Surrogate-model predictions

| crystal | system | functional | result |
|---|---|---|---|
| 4H-silicon carbide | substitutional Ca impurity at the C site complexed with a substitutional Be impurity at the Si site | estimated hybrid DFT (HSE06) | binding energy (Be_Si[0] + Ca_C[2+] ⇌ (Be_Si–Ca_C)[2+], energy released on pairing) 3.98 eV |
| ferroelectric orthorhombic hafnia | native Hf interstitial complexed with a substitutional Be impurity at the Hf site | surrogate hybrid DFT (HSE06) | binding energy (neutral defects, energy released on pairing) 9.11 eV |